# Output of a DFT surrogate for materials that may not exist (not simulated directly)

an ML model of a dielectric-dependent hybrid with spin–orbit coupling predicts that the lanthanum scandate/Sr$_{0.5}$Pb$_{0.5}$HfO$_3$ heterojunction, pseudomorphic on SrZrO$_3$(001) (remark: this method failed a lab check) has a VBO (LaScO$_3$ − Sr$_{0.5}$Pb$_{0.5}$HfO$_3$) of -0.71 eV. an ML model of a dielectric-dependent hybrid with spin–orbit coupling predicts that the Sr$_{0.5}$Pb$_{0.5}$SnO$_3$/silver niobate heterojunction, pseudomorphic on SrTiO$_3$(001) (remark: this method failed a lab check) has a VBO (Sr$_{0.5}$Pb$_{0.5}$SnO$_3$ − AgNbO$_3$) of -0.11 eV. an ML model of a dielectric-dependent hybrid with spin–orbit coupling predicts that the lead hafnate/AgTa$_{0.5}$Sb$_{0.5}$O$_3$ heterojunction, pseudomorphic on LaInO$_3$(001) (remark: this method failed a lab check) has a VBO (PbHfO$_3$ − AgTa$_{0.5}$Sb$_{0.5}$O$_3$) of 0.49 eV. an ML model of a dielectric-dependent hybrid with spin–orbit coupling gives the CaZr$_{0.75}$Ti$_{0.25}$O$_3$/LaAl$_{0.75}$In$_{0.25}$O$_3$ heterojunction, pseudomorphic on LaYO$_3$(001) (remark: this method failed a lab check) a VBO (CaZr$_{0.75}$Ti$_{0.25}$O$_3$ − LaAl$_{0.75}$In$_{0.25}$O$_3$) of -0.18 eV.